ML-HSE06 predicts that K2Ba3O8 in P-1 has a predicted band gap of 4.10 eV.
ML-G0W0 with spin-orbit coupling predicts that C10H6N2S2 in C2/c has a predicted band gap of 4.28 eV.
ML-HSE06 gives Hg2Sc2O in Fd-3m a predicted band gap of 0.00 eV.
ML-GW (G0W0 from r2SCAN) gives Ra2Se3O8 in P-1 a predicted band gap of 6.22 eV.
ML-HSE06 gives SnZnMgF6 in P312 a predicted band gap of 5.03 eV.
ML-GW (G0W0 from r2SCAN) predicts that ZnCu2AsSe2S2 in C2 has a predicted band gap of 0.35 eV.
ML-HSE06 gives TiPd4 in I4/m a predicted band gap of 0.00 eV.
ML-HSE06 predicts that Cr3GaMg2S8 in R-3m has a predicted band gap of 2.54 eV.
ML-HSE06 predicts that SnHfCaSrO6 in P21/c has a predicted band gap of 5.89 eV.
ML-HSE06 gives La2H2I3Cl in P3m1 a predicted band gap of 4.06 eV.
an ML model of an optimally tuned hybrid with spin-orbit coupling gives WBaO4 in I41/a a predicted band gap of 7.64 eV.
ML-HSE06 gives Na2LiSi3B3 in P63/mcm a predicted band gap of 0.22 eV.